Values estimated by a neural network for known or invented materials (not first-principles results).

Compound & Symmetry & Functional & Cohesive energy [eV/atom] \\
\hline
Sc2CuAuC & P4/mmm & ML-r2SCAN & 5.17 \\